ML estimates for materials that may not exist (not simulated directly)

Q: What does ML-r2SCAN with HSE06's shift give for glassy Hf/Ti-doped ZrO₂ (14 cation % Hf and 9 cation % Ti) (remark: a learned potential made the glass; this method failed a lab check)?
A: The RI at 633 nm is 2.201.

Q: What does ML-r2SCAN with HSE06's shift give for glassy indium tin aluminum oxide (In₀.₄₄Sn₀.₄₃Al₀.₁₃O₁.₇₁₅) (remark: a learned potential made the glass; this method failed a lab check)?
A: The RI at 633 nm is 2.047.

Q: What does ML-r2SCAN with HSE06's shift give for amorphous Al95Sr5 oxynitride with 31% N (remark: a learned potential made the glass; this method failed a lab check)?
A: The RI at 633 nm is 1.811.

Q: What does ML-r2SCAN with HSE06's shift give for glassy Si₀.₄₁₂N₀.₅₈₇:H (20 at.% H, 2.273 g/cm3) (remark: a learned potential made the glass; this method failed a lab check)?
A: The RI at 633 nm is 1.865.

Task: estimate the ML-r2SCAN with HSE06's shift result for amorphous Ge65Zr22P13 oxide (remark: a learned potential made the glass; this method failed a lab check).
Answer: RI at 633 nm 1.725

Task: estimate the ML-r2SCAN with HSE06's shift result for glassy (In₀.₆₄Al₀.₂₈Y₀.₀₈)₂O₃ (remark: a learned potential made the glass; this method failed a lab check).
Answer: RI at 633 nm 1.981

Task: estimate the ML-r2SCAN with HSE06's shift result for glassy SiTiYGeON (16.8 at.% Si, 7.3 at.% Ti, 6.6 at.% Y, 5.8 at.% Ge, 50.8 at.% O and 12.7 at.% N) (remark: a learned potential made the glass; this method failed a lab check).
Answer: RI at 633 nm 1.903

Q: What does ML-r2SCAN with HSE06's shift give for glassy titanium niobium tantalum hafnium oxide (Ti₀.₃₂Nb₀.₂₇Ta₀.₂₁Hf₀.₂O₂.₂₄) (remark: a learned potential made the glass; this method failed a lab check)?
A: The RI at 633 nm is 2.205.

Q: What does ML-r2SCAN with HSE06's shift give for glassy (Si₀.₄₅Te₀.₃₆Hf₀.₁₉)O₂ (remark: a learned potential made the glass; this method failed a lab check)?
A: The RI at 633 nm is 1.826.

Q: What does ML-r2SCAN with HSE06's shift give for glassy GeInON (24.3 at.% Ge, 13.7 at.% In, 47.7 at.% O and 14.3 at.% N) (remark: a learned potential made the glass; this method failed a lab check)?
A: The RI at 633 nm is 2.038.

Task: estimate the ML-r2SCAN with HSE06's shift result for glassy SiMgYAlON (19.9 at.% Si, 7.5 at.% Mg, 7.1 at.% Y, 5.2 at.% Al, 49.4 at.% O and 10.9 at.% N) (remark: a learned potential made the glass; this method failed a lab check).
Answer: RI at 633 nm 1.746

Task: estimate the ML-r2SCAN with HSE06's shift result for amorphous Zr80Al16Sc4 oxynitride with 20% N (remark: a learned potential made the glass; this method failed a lab check).
Answer: RI at 633 nm 2.291

Task: estimate the ML-r2SCAN with HSE06's shift result for glassy lanthanum hafnium silicon oxide (La₀.₄₆Hf₀.₂₈Si₀.₂₆O₁.₇₇) (remark: a learned potential made the glass; this method failed a lab check).
Answer: RI at 633 nm 1.929

Q: What does ML-r2SCAN with HSE06's shift give for glassy Sn-P-In-O (cation ratio Sn:P:In = 76:21:3) (remark: a learned potential made the glass; this method failed a lab check)?
A: The RI at 633 nm is 1.931.

Q: What does ML-r2SCAN with HSE06's shift give for glassy zirconium tantalum hafnium oxide (Zr₀.₅₆Ta₀.₄Hf₀.₀₄O₂.₂) (remark: a learned potential made the glass; this method failed a lab check)?
A: The RI at 633 nm is 2.169.

Task: estimate the ML-r2SCAN with HSE06's shift result for glassy AlLaSiTaON (20.6 at.% Al, 7.9 at.% La, 6.7 at.% Si, 4.4 at.% Ta, 46.4 at.% O and 13.9 at.% N) (remark: a learned potential made the glass; this method failed a lab check).
Answer: RI at 633 nm 1.910

Task: estimate the ML-r2SCAN with HSE06's shift result for amorphous La68Y32 oxide (remark: a learned potential made the glass; this method failed a lab check).
Answer: RI at 633 nm 2.052

Task: estimate the ML-r2SCAN with HSE06's shift result for glassy AlSnON (19.7 at.% Al, 18.2 at.% Sn, 54 at.% O and 8.1 at.% N) (remark: a learned potential made the glass; this method failed a lab check).
Answer: RI at 633 nm 1.993

Task: estimate the ML-r2SCAN with HSE06's shift result for glassy Lu-N (41 at.% N, balance Lu, 2.608 g/cm3) (remark: a learned potential made the glass; this method failed a lab check).
Answer: RI at 633 nm 2.548

Q: What does ML-r2SCAN with HSE06's shift give for glassy B-Te (46 at.% Te, balance B, 2.539 g/cm3) (remark: a learned potential made the glass; this method failed a lab check)?
A: The RI at 633 nm is 3.07.

Task: estimate the ML-r2SCAN with HSE06's shift result for glassy Sn-Zn-Si-O (cation ratio Sn:Zn:Si = 78:11:11) (remark: a learned potential made the glass; this method failed a lab check).
Answer: RI at 633 nm 2.010

Q: What does ML-r2SCAN with HSE06's shift give for glassy tantalum phosphorus zirconium oxide (Ta₀.₅P₀.₂₈Zr₀.₂₂O₂.₃₉) (remark: a learned potential made the glass; this method failed a lab check)?
A: The RI at 633 nm is 1.931.

Task: estimate the ML-r2SCAN with HSE06's shift result for amorphous Si81B15Ba4 oxynitride with 85% N (remark: a learned potential made the glass; this method failed a lab check).
Answer: RI at 633 nm 1.951

Q: What does ML-r2SCAN with HSE06's shift give for amorphous Si92Mg8 oxynitride with 50% N (remark: a learned potential made the glass; this method failed a lab check)?
A: The RI at 633 nm is 1.776.